Machine-learning estimates, not calculations

When Pd(001) in contact with Sc-terminated ScB₂(0001) is calculated with ML-predicted r2SCAN+rVV10 (remark: this method has passed no lab check, and failed one on pairs that react), the work of separation is 5.24 J/m². When CuAu-I-type MnPt(101) on top of orthorhombic Al₄CO₄(010) is calculated with ML-predicted r2SCAN+rVV10 (remark: this method failed a lab check: work of separation), the work of separation is 1.25 J/m². When I4/mmm WSi2(001) on F-43m AgI(100) is calculated with ML-predicted r2SCAN+rVV10 (remark: this method failed a lab check: work of separation), the work of separation is 0.87 J/m². When TiSi₂(111) (Fddd) on top of rhombohedral Sr₂NBr(101̄4) is calculated with ML-predicted r2SCAN+rVV10 (remark: this method failed a lab check: work of separation), the work of separation is 1.42 J/m². When tetragonal CuAl₂(211) on top of cubic CdTe(110) is calculated with ML-predicted r2SCAN+rVV10 (remark: this method failed a lab check: work of separation), the work of separation is 0.77 J/m². We ran ML-predicted r2SCAN+rVV10 on cubic TbHg(100) on top of CrB-type NiB(010) and found that its work of separation is 3.16 J/m². When A15 Nb₃Au(110) on top of L12 PaIr₃(110) is calculated with ML-predicted r2SCAN+rVV10, the work of separation is 5.98 J/m². We ran ML-predicted r2SCAN+rVV10 on face-centered cubic Ni(100) on top of orthorhombic Ni₂Si(001) and found that its work of separation is 4.74 J/m². We ran ML-predicted r2SCAN+rVV10 on hexagonal Ru₇B₃(0001) on top of wurtzite-stannite Cu₂HgSiS₄(010) (remark: this method failed a lab check: work of separation) and found that its work of separation is 2.19 J/m². We ran ML-predicted r2SCAN+rVV10 on R-3m Tl2O(0001) on Pnnm InS(101) and found that its work of separation is 0.46 J/m². We ran ML-predicted r2SCAN+rVV10 on cubic TmAu(100) on top of rhombohedral Sb(011̄5) and found that its work of separation is 2.11 J/m². When hexagonal Co(0001) on top of rhombohedral Ba₃As₂O₈(0001) is calculated with ML-predicted r2SCAN+rVV10 (remark: this method failed a lab check: work of separation), the work of separation is 0.44 J/m². When cubic Laves phase NdMg₂(100) on top of CrB-type NiB(010) is calculated with ML-predicted r2SCAN+rVV10, the work of separation is 2.62 J/m². When Fe2P-type Pd₂Si(112̄1) on top of body-centered cubic V(110) is calculated with ML-predicted r2SCAN+rVV10, the work of separation is 4.35 J/m². When tetragonal MgAs₄(100) on top of tetragonal BaSrTi₂O₆(110) [perovskite (100)] is calculated with ML-predicted r2SCAN+rVV10, the work of separation is 0.67 J/m². When face-centered cubic Pd(110) on top of orthorhombic V₆Si₅(011) is calculated with ML-predicted r2SCAN+rVV10, the work of separation is 4.44 J/m².